Estimated by a model fitted to DFT

α-Al2O3, vacancy-assisted Ni on Al sites (with V_Al) [-2]
functional: ML-predicted r2SCAN
diffusion barrier: 2.68 eV

ZrSiO4 [I41/amd], interstitial titanium diffusion, zircon-type, charge +1
functional: ML-predicted HSE06
diffusion barrier: 0.66 eV

SiC [P63mc], Cr migration by the vacancy mechanism, 4H, on C's site, paired with a vacancy of C, charge -1
functional: ML-r2SCAN
migration barrier: 4.23 eV

ZrO2 [P42/nmc], W on interstitial sites with charge +1, tetragonal
functional: estimated r2SCAN
migration barrier: 2.04 eV

Ga2O3, Na on Ga moving with a neighbouring V_Ga [-5], β-phase
functional: surrogate r2SCAN
kinetic barrier to long-range diffusion: 1.97 eV

YF3, S_F bound to a nearest-neighbour F vacancy, q = -2, orthorhombic
functional: ML-estimated r2SCAN
kinetic barrier to long-range diffusion: 2.09 eV

MgO [Fm-3m], Pt interstitial with charge 0, rock-salt
functional: ML-predicted r2SCAN
long-range migration barrier: 0.75 eV

anatase TiO2, Cu_Ti bound to a nearest-neighbour Ti vacancy in the -6 charge state
functional: ML-HSE06
energy barrier for diffusion (excluding formation): 2.06 eV

Ge, Ru_i [+2], diamond-cubic
functional: ML-r2SCAN
activation energy for migration: 0.91 eV

TaC, As_Ta bound to a nearest-neighbour Ta vacancy, rock-salt
functional: ML-predicted r2SCAN
migration barrier: 4.51 eV

HfO2, interstitial In atom in the +1 charge state, monoclinic
functional: ML-r2SCAN
diffusion barrier: 2.19 eV

InP [F-43m], Cu_i in charge state +2, zinc-blende
functional: surrogate r2SCAN
hopping barrier for long-range diffusion: 0.76 eV